Estimated by a model fitted to DFT

| crystal | functional | remark | ideal work of separation [J m⁻²] |
|---|---|---|---|
| interface between Tl(0001) and HfN(110) (rock salt type) | surrogate r2SCAN+rVV10 | this method has passed no lab check, and failed one on pairs that react | 1.9 |
| orthorhombic PtGe2(010)/hexagonal LiPd(10-11) stack | surrogate r2SCAN+rVV10 | - | 2.4 |
| C49 ZrSi2(010)/tetragonal ThOTe(001) stack | surrogate r2SCAN+rVV10 | this method failed a lab check: work of separation | 1.2 |
| orthorhombic Cu3Ge(100)/rutile IrO2(101) stack | surrogate r2SCAN+rVV10 | - | 2.5 |
| fcc Al(111)/tetragonal LaOF(101) stack | surrogate r2SCAN+rVV10 | this method failed a lab check: work of separation | 1 |
| monoclinic TaON(100)/trigonal CaZn2P2(0001) stack | surrogate r2SCAN+rVV10 | - | 0.6 |
| Fd-3m ScNi2(100) on P2/c MgWO4(010) | surrogate r2SCAN+rVV10 | this method failed a lab check: work of separation | 1.7 |
| hexagonal AlB2(10-11)/hexagonal CdS(0001)B stack | surrogate r2SCAN+rVV10 | this method failed a lab check: work of separation | 1.2 |
| Im-3m Fe(110) on P-62m CaAgAs(0001) | surrogate r2SCAN+rVV10 | this method failed a lab check: work of separation | 1.2 |
| cubic Mo3Ga(111)/hexagonal Nb3Se4(11-20) stack | surrogate r2SCAN+rVV10 | - | 2.2 |
| 1T-PtTe2(0001)/cubic LaH2(110) stack | surrogate r2SCAN+rVV10 | - | 1.1 |
| I41md NbP(103) on Fd-3m LuRh2(110) | surrogate r2SCAN+rVV10 | - | 3.5 |
| rhombohedral Bi2Se3(0001)/hexagonal CaAgP(10-10) stack | surrogate r2SCAN+rVV10 | - | 0.8 |
| rhombohedral Bi(0001)/rhombohedral Al2O3(01-12) stack | surrogate r2SCAN+rVV10 | this method failed a lab check: work of separation | 0.4 |
| rhombohedral Bi(0001)/cubic YPt3(110) stack | surrogate r2SCAN+rVV10 | - | 2.4 |
| interface between Ag(001) and SiO2(110) (rutile structure) | surrogate r2SCAN+rVV10 | this method failed a lab check: a work of adhesion's change between two substrates | 0.8 |